ML estimates for possibly hypothetical materials (not first-principles results).

- MgZr2Fe3Ag3Ir (R3m): ML-r²SCAN D(E_F) 0.591 per eV per atom
- FrCsCa₄Cl₁₀ (Immm, orthorhombic): ML-HSE06 estimated E_gap with SO coupling 6.46 eV